{"formula": "HgSnS3", "sg": "P21/m, no. 11", "xc": "ML-HSE06 with spin-orbit coupling where it matters, averaged at 300 K, over all directions", "average hole effective mass (HSE06) [mₑ]": 0.84}
{"formula": "NaI(110)/CuCl(110) stack, fit 2", "xc": "ML-r²SCAN+rVV10 with HSE06 band edges", "valence band offset (NaI relative to CuCl) [eV]": -1.03}
{"formula": "a-In–Sn–Zn–Ge–O (15.4 at.% In, 8.8 at.% Sn, 7.7 at.% Zn, 6.5 at.% Ge and 61.5 at.% O)", "xc": "ML-r²SCAN", "remark": "a learned potential made the glass", "static dielectric constant ε0": 14.2}
{"formula": "SrYCoO4(100)", "sg": "C2, no. 5", "case": "from the bulk band edges", "xc": "ML-r²SCAN+U", "ionization potential [eV]": 4.34}
{"formula": "WRu2P", "sg": "P4/mmm, no. 123", "case": "P and W on each other's sites, charge: 0", "xc": "ML-r²SCAN", "energy cost of swapping two nearby atoms [eV]": 2.15}
{"formula": "TaTi3BiO10", "sg": "Cmce, no. 64", "xc": "ML-r²SCAN", "effective mass of holes [mₑ]": 2.30}
{"formula": "Sr6Ca4Lu5Al", "sg": "C2/m", "xc": "ML-r²SCAN", "unscreened plasma frequency [eV]": 1.54}
{"formula": "Hf4FeRu3", "sg": "Pmmm, no. 47", "xc": "ML-r²SCAN", "unscreened plasma frequency [eV]": 3.80}
{"formula": "TcOs3", "sg": "Pmmn, no. 59", "xc": "ML-r²SCAN", "modulus of elasticity in shear [GPa]": 249}
{"formula": "Ni2Ta2O7", "sg": "P-31m", "case": "(10-10) surface", "xc": "ML-r²SCAN", "surface energy σ [J m⁻²]": 0.97}
{"formula": "Na4Al3Ge3O12Cl", "sg": "P-43n, no. 218", "xc": "ML-HSE", "high-frequency relative permittivity": 2.27}
{"formula": "TiPoO4", "sg": "Cmc21", "xc": "ML-r²SCANh", "formation energy per atom [eV atom⁻¹]": -2.19}
{"formula": "a-Si–Ta–La–O–N (21.7 at.% Si, 9 at.% Ta, 3.8 at.% La, 53.8 at.% O and 11.8 at.% N)", "xc": "ML-r²SCAN", "remark": "a learned potential made the glass", "predicted Eg including tail states [eV]": 2.91}
{"formula": "InPO4(010)", "sg": "Cmmm, no. 65", "xc": "ML-r²SCAN", "ionization potential [eV]": 7.52}
{"formula": "Ag3RuS2F18", "sg": "P21, no. 4", "xc": "ML-HSE", "predicted band gap Eg [eV]": 1.79}
{"formula": "Ca2Fe2O5", "sg": "Pbam", "case": "(041) surface, from the bulk band edges", "xc": "ML-HSE", "ionization potential [eV]": 5.52}